Machine-learning estimates, not calculations

1. cubic TmAu(110)/tetragonal Y2BiO2(001): ML-r2SCAN+rVV10 work of interfacial separation 2 J/m^2
2. cubic FeRh(100)/tetragonal TlInSe2(211): ML-r2SCAN+rVV10 (remark: this method failed a lab check: work of separation) work of interfacial separation 2.3 J/m^2
3. tetragonal SnF4(001)/orthorhombic KNbO3(100): ML-r2SCAN+rVV10 work of interfacial separation 0.4 J/m^2
4. rhombohedral GeTe(11-20)/tetragonal HfO2(100): ML-r2SCAN+rVV10 work of interfacial separation 0.7 J/m^2
5. B2 TbMg(110)/cubic Y2O3(110): ML-r2SCAN+rVV10 (remark: this method failed a lab check: work of separation) work of interfacial separation 1.5 J/m^2
6. cubic MgAu(100)/cubic RbI(100): ML-r2SCAN+rVV10 (remark: this method failed a lab check: work of separation) work of interfacial separation 0.4 J/m^2
7. tetragonal CrO2(100)/tetragonal CdSnAs2(110): ML-r2SCAN+rVV10 (remark: this method failed a lab check: work of separation) work of interfacial separation 1.1 J/m^2
8. P63/mmc PdTe(0001) on Fd-3m LaRu2(111): ML-r2SCAN+rVV10 work of interfacial separation 3.1 J/m^2
9. cubic RuSi(100)/antifluorite Mg2Si(110): ML-r2SCAN+rVV10 work of interfacial separation 2.5 J/m^2
10. cubic YZn(100)/bcc Na(111): ML-r2SCAN+rVV10 work of interfacial separation 1.2 J/m^2
11. cubic RbF(100)/fluorite CaF2(111): ML-r2SCAN+rVV10 work of interfacial separation 0.3 J/m^2
12. cubic Co2MnSi(111)/tetragonal Ta5Si3(110): ML-r2SCAN+rVV10 work of interfacial separation 4.8 J/m^2
13. Pm-3m NbIr3(100) on P-3m1 SrMg2Sb2(0001): ML-r2SCAN+rVV10 (remark: this method failed a lab check: work of separation) work of interfacial separation 2.9 J/m^2
14. bcc W(110)/monoclinic Ni3Sn4(100): ML-r2SCAN+rVV10 work of interfacial separation 3.5 J/m^2
15. Pm-3m PaIr3(100) on P63/mmc Dy(10-10): ML-r2SCAN+rVV10 work of interfacial separation 4.7 J/m^2
16. hexagonal Pt2Si3(0001)/cubic BaO(100): ML-r2SCAN+rVV10 (remark: this method failed a lab check: work of separation) work of interfacial separation 1.5 J/m^2